Machine-learning estimates, not calculations

We ran ML-r2SCAN+rVV10 on Zr(101̄1) (P6₃/mmc) grown on Pt₂B(0001) (P6₃/mmc) and found that its work of separation W_sep is 4.72 J/m².
When LaPb₃(100) (Pm3̄m) grown on AlB₂(101̄2) (P6/mmm) is calculated with ML-r2SCAN+rVV10, the work of separation W_sep is 1.95 J/m².
When Cmcm TiSi2(001) on I-42d CdGeAs2(110) is calculated with ML-r2SCAN+rVV10 (remark: this method failed a lab check: work of separation), the work of separation W_sep is 1.41 J/m².
When Fe(100) (Im3̄m) grown on CoPt(001) (P4/mmm) is calculated with ML-r2SCAN+rVV10, the work of separation W_sep is 4.24 J/m².
When KNbO₃(010) (Amm2) grown on BiInO₃(010) (Pna2₁) is calculated with ML-r2SCAN+rVV10, the work of separation W_sep is 1.96 J/m².
We ran ML-r2SCAN+rVV10 on Na(110) (Im3̄m) grown on Cu₃Ge(100) (Pmmn) and found that its work of separation W_sep is 1.3 J/m².
We ran ML-r2SCAN+rVV10 on Ta₃B₂(111) (P4/mbm) grown on PtGe(101) (Pnma) and found that its work of separation W_sep is 3.89 J/m².
When AlN(101̄0) (P6₃mc) grown on GdNbO₄(110) (C2/c) is calculated with ML-r2SCAN+rVV10, the work of separation W_sep is 1.93 J/m².
We ran ML-r2SCAN+rVV10 on P-31m Ta2N(11-2-1) on I-42d AgInSe2(110) (remark: this method failed a lab check: work of separation) and found that its work of separation W_sep is 2.09 J/m².
We ran ML-r2SCAN+rVV10 on RuO₂(101) (P4₂/mnm) grown on Ti₂C(111) (Fd3̄m) and found that its work of separation W_sep is 6.46 J/m².
We ran ML-r2SCAN+rVV10 on Pm-3m TaIr3(111) on Im-3m Ta(111) and found that its work of separation W_sep is 4.88 J/m².
We ran ML-r2SCAN+rVV10 on TaN(100) (Fm3̄m) grown on YN(100) (Fm3̄m) (remark: this method failed a lab check: work of separation) and found that its work of separation W_sep is 1.29 J/m².
When PaAs₂(001) (P4/nmm) grown on HfS₃(001) (P2₁/m) is calculated with ML-r2SCAN+rVV10 (remark: this method failed a lab check: work of separation), the work of separation W_sep is 0.35 J/m².
When Zn(101̄0) (P6₃/mmc) grown on Sr₂TiO₄(001) (I4/mmm) is calculated with ML-r2SCAN+rVV10 (remark: this method failed a lab check: work of separation), the work of separation W_sep is 0.77 J/m².
When ZnSe(100) (F4̄3m) grown on SrZn₂P₂(101̄1) (P3̄m1) is calculated with ML-r2SCAN+rVV10, the work of separation W_sep is 0.88 J/m².
When Au(110) (Fm3̄m) grown on Ba₂ZnSb₂(110) (Ibam) is calculated with ML-r2SCAN+rVV10 (remark: this method failed a lab check: work of separation), the work of separation W_sep is 1.52 J/m².
When Ta₃Al₂C(100) (P4₁32) grown on ZrSi₂(010) (Cmcm) is calculated with ML-r2SCAN+rVV10, the work of separation W_sep is 3.91 J/m².
When MgPd(111) (Pm3̄m) grown on ZrTe₂(0001) (P3̄m1) is calculated with ML-r2SCAN+rVV10, the work of separation W_sep is 1.17 J/m².
When NaN₃(112̄0) (R3̄m) grown on Ca₂ZnN₂(110) (I4/mmm) is calculated with ML-r2SCAN+rVV10, the work of separation W_sep is 0.36 J/m².
When P42/mnm RuO2(110) on Fm-3m Na2S(110) is calculated with ML-r2SCAN+rVV10 (remark: this method failed a lab check: work of separation), the work of separation W_sep is 1.47 J/m².
We ran ML-r2SCAN+rVV10 on C2/m Pt3Si(10-1) on P63mc MoN(10-11) and found that its work of separation W_sep is 3.37 J/m².
We ran ML-r2SCAN+rVV10 on CoAl(100) (Pm3̄m) grown on RuO₂(110) (P4₂/mnm) and found that its work of separation W_sep is 3.71 J/m².
When Yb(110) (Fm3̄m) grown on YbIn(110) (Pm3̄m) is calculated with ML-r2SCAN+rVV10, the work of separation W_sep is 1.66 J/m².
When IrO₂(100) (P4₂/mnm) grown on TiB₂(101̄1) (P6/mmm) is calculated with ML-r2SCAN+rVV10, the work of separation W_sep is 3.63 J/m².